ML-DFT-r2SCAN predicts that Na in the Pd matrix (T = 600 K) has a grain boundary segregation free energy of -0.24 eV.
ML-DFT-r2SCAN predicts that W in the Al matrix (T = 400 K) has a grain boundary segregation free energy of -0.37 eV.
ML-DFT-r2SCAN gives Se in the Ru matrix (T = 650 K) a grain boundary segregation free energy of -1.22 eV.
ML-DFT-r2SCAN gives Sn in the Ag matrix (T = 400 K) a grain boundary segregation free energy of -0.17 eV.
ML-DFT-r2SCAN gives P solute in hcp Co at 400 K a grain boundary segregation free energy of -0.84 eV.
ML-DFT-r2SCAN gives Co in the Ru matrix (T = 650 K) a grain boundary segregation free energy of -0.33 eV.
ML-DFT-r2SCAN gives Cr in the Ni matrix (T = 550 K) a grain boundary segregation free energy of -0.18 eV.
ML-DFT-r2SCAN gives Ba in Ag at 650 K a grain boundary segregation free energy of -1.34 eV.
ML-DFT-r2SCAN gives In in the Cu matrix (T = 900 K) a grain boundary segregation free energy of -0.54 eV.
ML-DFT-r2SCAN predicts that Ru in the Ni matrix (T = 550 K) has a grain boundary segregation free energy of -0.23 eV.
ML-DFT-r2SCAN gives Be in the Pt matrix (T = 450 K) a grain boundary segregation free energy of -0.41 eV.
ML-DFT-r2SCAN gives Hg in the Au matrix (T = 900 K) a grain boundary segregation free energy of -0.25 eV.